# Neural-network predictions for real and hypothetical materials (not calculations)

SrP$_2$F$_{12}$ in P$\bar{1}$, #2
functional: ML-r2SCAN+rVV10
F$_{vib}$(1000 K): -219 meV atom⁻¹

BaRhIrO$_6$ in P312, #149
functional: ML-DFT (r2SCAN)
F$_{vib}$(1000 K): -245 meV atom⁻¹